Formula & Functional & n-SBH [eV] \\
\hline
rutile-structured GeO₂(100)/W(110) interface & ML-r2SCAN+rVV10 with HSE06 band edges & 0.27 \\
BaWO₄(001)/TiAl(101) interface & ML-r2SCAN+rVV10 with HSE06 band edges & 1.36 \\
BaWO₄(101)/La(111) interface & ML-r2SCAN+rVV10 with HSE06 band edges & 1.04 \\
BeO(10−10)/Ni(111) interface & ML-r2SCAN+rVV10 with HSE06 band edges & 5.39 \\
β-gallia-structured Al₂O₃(100)/Al₃Sc(111) interface & ML-r2SCAN+rVV10 with HSE06 band edges & 2.57 \\
Al3Sc(111) on LaInO3(001) (orthorhombic perovskite structure) & ML-r2SCAN+rVV10 with HSE06 band edges & 0.94 \\
diamond-structured C(001)/Pt(111) interface & ML-r2SCAN+rVV10 with HSE06 band edges & 4.47 \\
LiF(110)/Cr(110) interface & ML-r2SCAN+rVV10 with HSE06 band edges & 5.23 \\
rutile-structured GeO₂(101)/Cu₃Au(111) interface & ML-r2SCAN+rVV10 with HSE06 band edges & 0.64 \\
Ce(001) on In2O3(0001) (corundum structure) & ML-r2SCAN+rVV10 with HSE06 band edges & -0.74 \\
Sc₂Si₂O₇(110)/Ni(001) interface & ML-r2SCAN+rVV10 with HSE06 band edges & 2.00 \\
GaPO₄(01−12)/CuAu(101) interface & ML-r2SCAN+rVV10 with HSE06 band edges & 2.67 \\
polar orthorhombic hafnia-structured HfO₂(110)/Fe(110) interface & ML-r2SCAN+rVV10 with HSE06 band edges & 2.41 \\
ScN(001)/Zn(0001) interface & ML-r2SCAN+rVV10 with HSE06 band edges & -0.25 \\
Al-ended LiAlO₂(101)/Cu₃Au(111) interface & ML-r2SCAN+rVV10 with HSE06 band edges & 3.36 \\
BaWO₄(101)/In(101) interface & ML-r2SCAN+rVV10 with HSE06 band edges & 2.24 \\